Estimates, from a fitted model

Columns: ML-estimated fusion temperature [K]; ML-estimated mean atomic volume [Å^3]
AlCo3: 1500, 11.7
Si5Ni4Pb3O17: 1500, 12.2
BaCl13Mg4Rb3: 810, 27
Cl4LiY: 840, 24
TcSn12: 670, 26
Ho26In9Fe8: 1200, 25
bromine monofluoride (BrF): 250, 22
CoFeI2O15Si6: 1300, 15.3
lutetium bromide (LuBr3): 1200, 33
ZnAu2Se4: 900, 23
Pt0.6Ag0.4: 1600, 15.6
CoSi2W: 1800, 12.6
Hf0.2Ba0.8Pt: 1600, 26
Ba3S18Sc4Sm6: 1900, 24
lanthanum gadolinium oxide (LaGdO3): 2500, 15.5
Al7Ru3: 1900, 14.1